Properties predicted by machine learning for known or invented materials (not simulated directly)

ML-DFT (r2SCAN) gives amorphous Al54Sc34As9Ti3 oxide (remark: a learned potential made the glass) a formation energy of -3.20 eV/atom.
ML-r2SCAN+D3 predicts that amorphous Ga$_{0.07}$Si$_{0.17}$Te$_{0.16}$Se$_{0.6}$ (remark: a learned potential made the glass) has a formation energy of -0.28 eV/atom.
ML-DFT (r2SCAN) predicts that amorphous Si$_{0.39}$Sr$_{0.38}$Al$_{0.23}$O$_{1.505}$ (remark: a learned potential made the glass) has a formation energy of -3.17 eV/atom.
ML-r2SCAN+D3 predicts that amorphous Si$_{0.23}$As$_{0.26}$Sb$_{0.39}$S$_{0.12}$ (remark: a learned potential made the glass) has a formation energy of -0.01 eV/atom.
ML-r2SCAN+D3 predicts that amorphous Ga$_{0.09}$Sb$_{0.32}$Te$_{0.59}$ (remark: a learned potential made the glass) has a formation energy of -0.06 eV/atom.
ML-DFT (r2SCAN) gives amorphous silicon tantalum aluminum oxynitride (Ta/(Si+Ta+Al) = 0.33, Al/(Si+Ta+Al) = 0.15, N/(N+O) = 0.24) (remark: a learned potential made the glass) a formation energy of -2.41 eV/atom.
ML-DFT (r2SCAN) predicts that amorphous Si$_{0.31}$Mg$_{0.29}$Ta$_{0.27}$Ti$_{0.13}$O$_{1.845}$ (remark: a learned potential made the glass) has a formation energy of -2.96 eV/atom.
ML-DFT (r2SCAN) predicts that amorphous aluminum silicon oxynitride (Si/(Al+Si) = 0.37, N/(N+O) = 0.12) (remark: a learned potential made the glass) has a formation energy of -2.78 eV/atom.
ML-DFT (r2SCAN) gives amorphous Sc49Ge37Mg14 oxynitride with 10% N (remark: a learned potential made the glass) a formation energy of -2.73 eV/atom.
ML-DFT (r2SCAN) gives amorphous Si62Y22Ti16 oxide (remark: a learned potential made the glass) a formation energy of -3.14 eV/atom.
ML-r2SCAN+D3 predicts that amorphous Ga$_{0.08}$Sb$_{0.14}$Te$_{0.24}$Se$_{0.54}$ (remark: a learned potential made the glass) has a formation energy of -0.12 eV/atom.
ML-DFT (r2SCAN) predicts that amorphous Si55Al36Y9 oxide (remark: a learned potential made the glass) has a formation energy of -3.06 eV/atom.
ML-DFT (r2SCAN) predicts that amorphous Al$_{0.62}$La$_{0.17}$Sc$_{0.12}$Si$_{0.09}$O$_{1.545}$ (remark: a learned potential made the glass) has a formation energy of -3.30 eV/atom.
ML-r2SCAN+D3 predicts that amorphous Ge$_{0.42}$As$_{0.16}$Te$_{0.42}$ (remark: a learned potential made the glass) has a formation energy of 0.08 eV/atom.
ML-r2SCAN+D3 predicts that amorphous As$_{0.23}$Te$_{0.64}$Se$_{0.13}$ (remark: a learned potential made the glass) has a formation energy of 0.11 eV/atom.
ML-DFT (r2SCAN) gives amorphous Sb71Al29 oxynitride with 26% N (remark: a learned potential made the glass) a formation energy of -1.63 eV/atom.
ML-r2SCAN+D3 predicts that amorphous Ga$_{0.05}$Si$_{0.05}$Sb$_{0.06}$Te$_{0.84}$ (remark: a learned potential made the glass) has a formation energy of 0.04 eV/atom.
ML-DFT (r2SCAN) gives amorphous C31Ti29Al21Ta19 oxynitride with 40% N (remark: a learned potential made the glass) a formation energy of -2.05 eV/atom.
ML-DFT (r2SCAN) gives amorphous Ga60Y23Mg17 oxynitride with 36% N (remark: a learned potential made the glass) a formation energy of -2.01 eV/atom.
ML-DFT (r2SCAN) gives amorphous aluminum silicon tantalum oxynitride (Si/(Al+Si+Ta) = 0.25, Ta/(Al+Si+Ta) = 0.24, N/(N+O) = 0.16) (remark: a learned potential made the glass) a formation energy of -2.67 eV/atom.
ML-r2SCAN+D3 gives amorphous As$_{0.11}$Sb$_{0.31}$Te$_{0.58}$ (remark: a learned potential made the glass) a formation energy of 0.03 eV/atom.
ML-DFT (r2SCAN) predicts that amorphous Si$_{0.81}$Mg$_{0.19}$O$_{1.81}$ (remark: a learned potential made the glass) has a formation energy of -2.91 eV/atom.
ML-r2SCAN+D3 predicts that amorphous Ga$_{0.19}$Ge$_{0.25}$Si$_{0.11}$Se$_{0.45}$ (remark: a learned potential made the glass) has a formation energy of -0.25 eV/atom.
ML-DFT (r2SCAN) gives amorphous La$_{0.5}$Mg$_{0.25}$Ta$_{0.25}$O$_{1.625}$ (remark: a learned potential made the glass) a formation energy of -3.27 eV/atom.